| Crystal | Symmetry | System | Functional | Remark | Result |
|---|---|---|---|---|---|
| tetragonal Sc10Se19(111) surface | P42/n, tetragonal | - | an ML model of the study of adsorption in HSE06 (starting from r²SCAN+rVV10's structures) | - | adsorption energy of S by HSE06 -0.15 eV |
| Ge/AlAs0.1875P0.8125 heterostructure, coherently strained to (110)-oriented Si | - | - | ML-HSE06+SOC | this method failed a lab check | electron barrier from the first layer into the second -0.17 eV |
| hexagonal Al6Au5O12(10-10) surface | P-62m, hexagonal | - | ML-GGA-PBEsol | - | surface energy 1.13 J/m2 |
| amorphous 74.2WO3·25.8In2O3 | - | - | ML-r²SCAN+rVV10 | a learned potential made the glass | Young's modulus 52.1 GPa |
| Co2Cu2Hg3Ge3Se5 | P3m1 | - | ML-HSE | - | estimated band gap 0.16 eV |
| monoclinic CuCoBSb2P15 | Pc, monoclinic | - | ML-HSE | - | estimated band gap 0.78 eV |
| Ni(001) on a ZrC(001) substrate | - | - | ML-r²SCAN+rVV10 | this method failed a lab check | work of separation 3.31 J/m² |
| CuAl4O7 | Cmcm | - | ML-r²SCAN | - | bulk modulus 178 GPa |
| Sr3Si2As4 | C2/c | C on As's site | ML-r²SCAN+rVV10 with HSE06 band edges | further charges may be stable | transition level above valence band (0/-1) 0.41 eV |
| Al2O3 covered by crystalline CrZrN2 | - | - | ML-r²SCAN | a learned potential made the glass; this method failed a lab check | effective work function 3.36 eV |
| Ta | Fm-3m | dilute Sc solute | ML-r²SCAN | - | heat of solution from its element 0.77 eV |
| Al host with Ta solute at T = 850 K | - | - | ML-r²SCAN | - | free energy of segregation to grain boundaries -0.31 eV |
| amorphous SiO2/HfO2 with an oxide layer of 75% Ac and 25% Li | - | - | ML-r²SCAN | a learned potential made the glass; this method failed a lab check; the HfO2 is largely crystalline | threshold shift -0.701 V |
| cubic CdSr7O8(110) surface | Fm-3m, cubic | - | ML-r²SCAN | - | ionization energy 3.46 eV |
| CsSSe3 | P21/c | neutral Se vacancy, Se-rich | ML-r²SCAN+rVV10 | - | formation energy 0.43 eV |
| monolayer MoSe2 on Cd(10-10) | - | - | ML-r²SCAN+rVV10 with HSE06 band edges | this method failed a lab check | electron barrier 0.55 eV |
| Pr7ThSn2Sb14Rh12 | C2/m | - | ML-r²SCAN | - | plasma frequency 2.55 eV |
| orthorhombic La2Sb | Fddd, orthorhombic | - | ML-HSE06 with spin-orbit coupling | - | estimated band gap 0.00 eV |
| FeAs2 | Pnnm | C on As's site | ML-r²SCAN with HSE06 band edges | further charges may be stable | transition level above valence band (0/-1) 0.90 eV |
| cubic lead aluminate(110) surface | Fd-3m, cubic | from the bulk band edges | ML-r²SCAN+U | - | ionization energy 5.61 eV |
| amorphous 51SiO2-49MgO (mol%) | - | - | an ML model of a learned potential | - | density 2.60 g/cm³ |
| cubic Mg4O3S | P-43m, cubic | antisite sulfur on the oxygen sublattice, at the allowed chemical potentials that minimize its formation energy | ML-r²SCAN with HSE06 band edges | further charges may be stable | formation energy with Fermi level in mid gap 0.79 eV |
| orthorhombic Ca3Al30VSiRh12 | Cmcm, orthorhombic | - | ML-GGA-PBEsol | - | phonon-limited resistivity at 300 K 42.9 μΩ cm |
| hexagonal MnSb(10-10) contact on hexagonal Si3N4(10-10) | - | - | ML-r²SCAN+rVV10 with HSE06 band edges | this method failed a lab check | electron barrier 3.74 eV |
| orthorhombic BeHg2Te3 | Cmc21, orthorhombic | beryllium-site aluminum | ML-HSE | further charges may be stable | transition level above valence band (0/-1) 1.29 eV |
| tetragonal GaCo6V | P4/mmm, tetragonal | - | ML-r²SCAN | - | bulk modulus 184 GPa |
| amorphous 41.2Ta2O5-34.2Ga2O3-24.6TiO2 (mol%) | - | - | ML-r²SCAN with HSE06's shift | a learned potential made the glass; this method failed a lab check | estimated Tauc gap 4.53 eV |
| HfO2 covered by PtSn, with 4.5 interfacial O atoms per nm² | - | - | ML-r²SCAN | a learned potential made the glass; this method failed a lab check | effective work function 5.19 eV |
| tetragonal Rh4NdB4 | P42/nmc, tetragonal | - | ML-GGA-PBEsol | - | phonon-limited resistivity at 300 K 70 μΩ cm |
| tetragonal SrTiN2(001)/cubic TmNiSb(100) junction | - | - | ML-r²SCAN+rVV10 with HSE06 band edges | 4f levels left out | valence offset (film less substrate) -1.19 eV |
| hexagonal CuCa2SbTe | P63/mmc, hexagonal | - | ML-r²SCAN | - | formation energy -1.23 eV/atom |
| Ti3InBi | P21/m | (001) surface | ML-r²SCAN | - | work function 4.03 eV |